Machine-learning estimates, not calculations

Task: estimate the estimated HSE06 result for the As_N-S_N pair in 2H-AlN.
Answer: association energy for As_N(0) + S_N(+1) → As_N–S_N(+1) -0.03 eV